Machine-learning estimates, not calculations

ML-estimated HSE06 gives one Ba atom in place of a host Hf atom as a nearest neighbour of a single K atom replacing Hf in monoclinic HfO2 (P21/c) a pair binding energy (Ba_Hf(0) + K_Hf(-1) → Ba_Hf–K_Hf(-1)) of 2.07 eV.